Values estimated by a neural network for materials that may not exist:

ML-r2SCAN run on Ag3Mo/amorphous Al2O3 gate stack (remark: a learned potential made the glass; this method failed a lab check) finished: eWF = 4.10 eV
ML-r2SCAN run on Ti3Cd on amorphous HfSiO4 (remark: a learned potential made the glass; this method failed a lab check) finished: eWF = 3.91 eV
ML-r2SCAN run on largely disordered Au3Ca/amorphous ZrO2 gate stack (remark: a learned potential made the glass; this method failed a lab check) finished: eWF = 3.96 eV
ML-r2SCAN run on crystalline Ni3Ti on amorphous HfSiO4 (remark: a learned potential made the glass; this method failed a lab check) finished: eWF = 4.36 eV
ML-r2SCAN run on Pb3Ag on amorphous HfO2 (remark: a learned potential made the glass; this method failed a lab check) finished: eWF = 4.09 eV
ML-r2SCAN run on Ti3Ir/amorphous SiO2 gate stack (remark: a learned potential made the glass; this method failed a lab check) finished: eWF = 3.72 eV
ML-r2SCAN run on largely disordered Zn3Ca/amorphous HfO2 gate stack (remark: a learned potential made the glass; this method failed a lab check) finished: eWF = 3.39 eV
ML-r2SCAN run on largely disordered MgZr/amorphous HfO2 gate stack (remark: a learned potential made the glass; this method failed a lab check) finished: eWF = 3.44 eV
ML-r2SCAN run on crystalline WAlC2/amorphous Al2O3 gate stack, with 7 O/nm² at the interface (remark: a learned potential made the glass; this method failed a lab check) finished: eWF = 4.50 eV
ML-r2SCAN run on crystalline MoWC2/amorphous Al2O3 gate stack, with 7 O/nm² at the interface (remark: a learned potential made the glass; this method failed a lab check) finished: eWF = 4.92 eV
ML-r2SCAN run on TiW on amorphous ZrO2 (remark: a learned potential made the glass; this method failed a lab check) finished: eWF = 3.79 eV
ML-r2SCAN run on Ni3Sn/amorphous ZrO2 gate stack (remark: a learned potential made the glass; this method failed a lab check) finished: eWF = 4.25 eV
ML-r2SCAN run on TiY/amorphous HfSiO4 gate stack (remark: a learned potential made the glass; this method failed a lab check) finished: eWF = 3.68 eV
ML-r2SCAN run on crystalline MoW/amorphous HfO2 gate stack, with 4.5 O/nm² at the interface (remark: a learned potential made the glass; this method failed a lab check) finished: eWF = 4.20 eV
ML-r2SCAN run on LaV/amorphous HfSiO4 gate stack (remark: a learned potential made the glass; this method failed a lab check) finished: eWF = 3.68 eV
ML-r2SCAN run on Ta3Tl on amorphous HfO2 (remark: a learned potential made the glass; this method failed a lab check) finished: eWF = 3.86 eV
ML-r2SCAN run on WSi/amorphous HfO2 gate stack (remark: a learned potential made the glass; this method failed a lab check) finished: eWF = 4.00 eV
ML-r2SCAN run on NbHf/amorphous Al2O3 gate stack (remark: a learned potential made the glass; this method failed a lab check) finished: eWF = 3.73 eV
ML-r2SCAN run on Au3Mo/amorphous SiO2 gate stack (remark: a learned potential made the glass; this method failed a lab check) finished: eWF = 4.60 eV
ML-r2SCAN run on crystalline N/amorphous ZrO2 gate stack (remark: a learned potential made the glass; this method failed a lab check) finished: eWF = 4.15 eV
ML-r2SCAN run on crystalline Pt3Mn/amorphous ZrO2 gate stack (remark: a learned potential made the glass; this method failed a lab check) finished: eWF = 4.97 eV
ML-r2SCAN run on Sb3Ti/amorphous ZrO2 gate stack (remark: a learned potential made the glass; this method failed a lab check) finished: eWF = 4.30 eV
ML-r2SCAN run on crystalline Ag3Ta on amorphous ZrO2 (remark: a learned potential made the glass; this method failed a lab check) finished: eWF = 3.85 eV
ML-r2SCAN run on crystalline AgIr/amorphous Al2O3 gate stack (remark: a learned potential made the glass; this method failed a lab check) finished: eWF = 4.73 eV
ML-r2SCAN run on NiCu/amorphous HfSiO4 gate stack (remark: a learned potential made the glass; this method failed a lab check) finished: eWF = 4.40 eV
ML-r2SCAN run on Pt3Os/amorphous Al2O3 gate stack (remark: a learned potential made the glass; this method failed a lab check) finished: eWF = 5.19 eV
ML-r2SCAN run on crystalline Pd/amorphous HfSiO4 gate stack, with 4.5 O/nm² at the interface (remark: a learned potential made the glass; this method failed a lab check) finished: eWF = 6.24 eV
ML-r2SCAN run on crystalline Zr3WC4/amorphous Al2O3 gate stack, with 4.5 O/nm² at the interface (remark: a learned potential made the glass; this method failed a lab check) finished: eWF = 3.88 eV
ML-r2SCAN run on crystalline Ti3Mo on amorphous HfO2 with 2 O/nm² between them (remark: a learned potential made the glass; this method failed a lab check) finished: eWF = 3.63 eV
ML-r2SCAN run on HfRu/amorphous ZrO2 gate stack, with 7 O/nm² at the interface (remark: a learned potential made the glass; this method failed a lab check) finished: eWF = 3.86 eV
ML-r2SCAN run on FeMo/amorphous HfO2 gate stack (remark: a learned potential made the glass; this method failed a lab check) finished: eWF = 3.96 eV
ML-r2SCAN run on In3Ca on amorphous HfO2 (remark: a learned potential made the glass; this method failed a lab check) finished: eWF = 3.38 eV